Estimated by a model fitted to DFT

[ML-estimated r2SCAN+rVV10] cubic Ti2C(100)/tetragonal Hf3Te2(001) interface: work of separation = 1.08 J/m²